Estimates from a network trained on simulations for real and hypothetical materials:

Calculations on PdMoO3 [#50] with ML-r²SCAN+U yield a bulk modulus K of 175 GPa.
With ML-r²SCAN with HSE06 band edges, we obtain for a lithium substitutional on beryllium (Li_Be) in Cu3Be2O5 [#131] (growth conditions most conducive to defect formation) (remark: further charges may be stable) a formation energy (EF = Eg/2) of 0.3 eV.